Task: estimate the ML-HSE06 hybrid DFT result for Ra2LaTaO6 [C2/m].
Answer: electronic contribution to the dielectric constant 4.14

Task: estimate the ML-r2SCAN meta-GGA result for AsCrKO6 [Pnma, orthorhombic] (T = 300 K).
Answer: lattice contribution to thermal conductivity in the isotopically pure limit 1.19 W m-1 K-1